compound, symmetry, method, remark, result
Sr4Ag2C, I4/mmm, ML-r²SCAN, -, free-carrier plasma frequency 2.60 eV
(011̄5) rhombohedral strontium lutetium oxide surface, R3̄m, ML-r²SCAN+rVV10, -, VBM depth below vacuum 4.75 eV
Ta on AlN(000-1), -, ML-r²SCAN, -, interface energy per unit area 2.11 J/m^2
orthorhombic As₂Ca₂Zn, Ibam, ML-r²SCAN, -, average linear thermal expansivity at T = 300 K 15.4 ppm/K
monolayer WS2 on TiN(110), -, ML-r²SCAN+rVV10 with HSE06 band edges, this method failed a lab check, electron barrier height 0.32 eV
triclinic C₁₄H₂₀CuI₄S₁₂Zn, P1̄, ML-r²SCAN+rVV10, -, estimated VBM–CBM gap 0.20 eV
tetragonal AlGa₂La₃, P4/mmm, ML-r²SCAN, -, B0 54 GPa
amorphous Sn37Al32Zn31 oxide, -, ML-r²SCAN+rVV10, a learned potential made the glass, E-modulus 127 GPa